Estimates, from a fitted model

# ML-estimated room-temperature thermal conductivity [W/(m K)]; ML-estimated formation enthalpy [eV atom⁻¹]; ML-estimated modulus of compression [gigapascals]; ML-estimated melting temperature [K]
Sc0.02Al0.98N | 47 -1.6 200 2700
ordered Rb0.5Li0.5SbSe2 | 0.74 -0.70 20 810
MnSnAs2 | 8 -0.19 51 930
SbH4NF6 | 0.77 -1.5 16 370
Tm4Sb3 | 3.8 -1.1 74 2200
Sc0.8Yb1.2Si2O7 | 4.4 -3.5 160 2200
Fe3Ge2S6 | 2.6 -0.51 55 1200
Mg3TeAs6F38 | 1.6 -2.4 18 490
ZnSiP1.87As0.13 | 15 -0.42 90 1600
SrFPbInSe3 | 0.64 -1.5 43 1200
NaGd(SO4)2 | 2.7 -2.3 64 1100
Ba1.88Nb0.1Ta14.9O32 | 2.5 -3.0 150 2000
Yb2MgTiO6 | 3.4 -3.5 170 2300
HoNO4 | 3.6 -1.8 90 1200
Co3Mo2S9 (Pnma) | 4.4 -0.57 38 1100
Ca5P3O12Cl0.1F0.9 | 2.0 -3.3 90 1900